These calculated values have been blurred a little, so none is exact.

In the case of a gallium-on-arsenic antisite defect complexed with silicon substituting for arsenic in zinc-blende gallium arsenide, the binding energy (positive means attraction) for neutral defects from approximate HSE06 hybrid DFT is 0.41 eV.
Note on calcium hopping between interstitial positions in cubic gallium phosphide (F-43m, zinc-blende, q = +2): 3D migration energy barrier E_m with approximate HSE06 hybrid DFT is about 2.12 eV.
If approximate r2SCAN (VASP, relaxed) is used for a-Ti0.33Si0.67/Si (contact sample 2, dopant: Al_Si, plane 2, site 1, NN: 4 Si), the resulting change in electron barrier height (ΔΦ_B,n) is 0.2 eV.
Note on carbon substituting for phosphorus complexed with a missing indium atom in ZB indium phosphide (remark: C_P–v_In(0) can rearrange into a lower defect; C_P–v_In can rearrange into a lower defect; v_In(0) can rearrange into a lower defect; the host may rearrange around v_In(0); v_In can rearrange into a lower defect): binding energy (positive means attraction) for neutral defects with approximate HSE06 hybrid DFT is about 1.9 eV.
The E_v(PbSe) - E_v(CaF2) for a Fm-3m PbSe(110)/Fm-3m CaF2(110) stack, according to approximate r2SCAN+rVV10 with HSE06 band edges, is 5.63 eV.
Based on approximate r2SCAN meta-GGA, the upper bound on the 3D migration barrier for magnesium hopping between interstitial positions in tetragonal germanium dioxide (P4_2/mnm, rutile, q = +2) is estimated at about 2.14 eV.
When phosphorus substituting for silicon complexed with a missing silicon atom in tetragonal zirconium silicate (I4_1/amd) (remark: the host may rearrange around P_Si–v_Si(+3); P_Si–v_Si(+3) has rearranged away from the named sites; the host may rearrange around P_Si–v_Si(+2); P_Si–v_Si can rearrange into a lower defect; a lower state of P_Si–v_Si(+2) may be missing; a lower state of P_Si–v_Si(+3) may be missing) is treated with approximate PBE0, the (3+/2+) charge transition level above the VBM is 1.4 eV.
The table lists the approximate r2SCAN meta-GGA binding energy (positive means attraction) for (vanadium_Si-C_i)²⁺ formed from vanadium_Si⁺ + C_i⁺ for vanadium substituting for silicon complexed with a carbon interstitial in 4H-silicon carbide as 1.3 eV.
Result for the β-Al0.5In0.25Ga1.25O3/β-(AlxIn1−x)2O3 (x = 0.75) heterojunction, strained to β-Al0.5In0.25Ga1.25O3 (−201) (remark: this method failed a lab check: barrier for holes), approximate dielectric-dependent hybrid + SOC level, E_v(β-Al0.5In0.25Ga1.25O3) - E_v(β-Al1.5In0.5O3): about 0.2 eV.
Using approximate PBE0, we find that the binding energy (positive means attraction) for (C_Si-Cu_i)³⁻ formed from C_Si²⁻ + Cu_i⁻ for carbon substituting for silicon complexed with the copper interstitial in low quartz (silica) (remark: C_Si–Cu_i(-3) can rearrange into a lower defect; the host may rearrange around C_Si–Cu_i(-3); some electrons of C_Si–Cu_i(-3) may be the host's own; C_Si–Cu_i(-3) may not be converged; C_Si–Cu_i can rearrange into a lower defect; some electrons of C_Si(-2) may be the host's own; the host may rearrange around C_Si(-2); the host may rearrange around Cu_i(-1)) is about 1.72 eV.
The entry for Ga- or In-site Fe at the In0.25Ga0.75As-on-GaAs(001) interface (1.56×10¹⁴ cm⁻²) records the approximate HSE06 hybrid DFT E(Ga site, 1st atomic layer of GaAs) − E(main interface site) as 0.1 eV.
In the case of gallium substituting for tin complexed with nitrogen substituting for oxygen in alpha-tin monoxide, the binding energy (positive means attraction) for p-type limit, E_F = E_v from approximate HSE06 hybrid DFT is 0.58 eV.
Turning to Sb replacing Ge or Si at the interface between Si0.75Ge0.25 and the Si(110) substrate (1.19×10¹⁴ cm⁻²) (remark: the alloy is an ordered stand-in), the approximate r2SCAN meta-GGA segregation energy from bulk Si amounts to about -0.09 eV.
The approximate r2SCAN (Ansatz, on VASP's structure, k points: 4) data give the change in electron barrier height (ΔΦ_B,n) for S in a void on the film side of the a-Ti0.50(Si,Ge)0.50/Si0.5Ge0.5 interface (sample 3, site 1, coordinated by 1 Ti, 3 Ge and 2 Si) as about 0.01 eV.
Within approximate HSE06 hybrid DFT, the binding energy (positive means attraction) for neutral defects for the indium–vacancy pair in diamond-cubic germanium comes to 1.88 eV.
For the E_v(BiOCl) - E_v(CH) of CH on BiOCl (remark: this method failed a lab check: barrier for holes), approximate r2SCAN+rVV10 with HSE06 band edges yields about -2.71 eV.
